compound, space group, system, functional, remark, result
barium tellurite, Pnma, "F replacing O, optimal growth conditions for forming the defect", ML-r2SCAN with HSE06 band edges, further charges may be stable, E_form (EF at midgap) 1.04 eV
BaZrS3, Pnma, "Br on S's site, in the growth that favours it most", ML-r2SCAN+rVV10 with HSE06 band edges, further charges may be stable, E_form (EF at midgap) -0.53 eV
inverse perovskite GeOSr3, Pnma, Yb replacing Sr, "an ML model of the study of a defect (r2SCAN+rVV10, against HSE06's band edges)", further charges may be stable, defect formation energy at mid-gap under the most favorable growth conditions 0.24 eV
Ag2BeGeS4, I-4, "H interstitial defect, optimal growth conditions for forming the defect", ML-r2SCAN with HSE06 band edges, further charges may be stable, E_form (EF at midgap) 1.65 eV
thorium nitride iodide, P4/nmm, "Nb replacing Th, optimal growth conditions for forming the defect", ML-r2SCAN+rVV10 with HSE06 band edges, further charges may be stable, E_form (EF at midgap) 1.61 eV
Br3CsZn, P6_3/mmc, "O replacing Br, optimal growth conditions for forming the defect", ML-r2SCAN+rVV10 with HSE06 band edges, further charges may be stable, E_form (EF at midgap) 1.70 eV
BGaH3KO10P2, C2/c, "Ga vacancy, optimal growth conditions for forming the defect", ML-r2SCAN with HSE06 band edges, further charges may be stable, E_form (EF at midgap) 2.78 eV
Ga3O7Sb, P-1, "native Ga interstitial, optimal growth conditions for forming the defect", ML-r2SCAN with HSE06 band edges, further charges may be stable, E_form (EF at midgap) 0.27 eV